Estimates, from a fitted model

For each compound: ML-estimated nanoindentation hardness [GPa]; ML-estimated enthalpy of formation from the elements [eV/atom]
Ba0.98Sr0.02S: 1.82, -2.4
orthorhombic Nb2CoS5 [Cmcm]: 4.77, -1.1
Zr0.98Ti0.02Cr2: 7.8, 0.00
CuLiPdGa: 2.86, -0.45
Zr0.2Sn0.8S2: 2.25, -0.74
FeBi2O4: 2.77, -1.4
NO7Ti15: 10.4, -2.0
SiCu: 6.7, -0.04
Rh0.96Al0.04F3: 5.6, -1.8
Ag4S5: 0.86, -0.10
Zr5Cu4: 4.69, -0.17
tetragonal CoAsCu [P4/nmm]: 3.42, -0.15
MnGaFeB2: 9.0, -0.32
Fe2NiB2: 12.1, -0.28
Tl4Te7Pb: 0.71, -0.21
Co3S2: 3.86, -0.41